Rough figures, taken from calculations and perturbed at random

We ran approximate HSE06 on the 0 state of S in interstitial configuration in Al2O3 (θ-phase) and found that its energy barrier for diffusion (excluding formation) (along [0 1 0]) is 0.18 eV.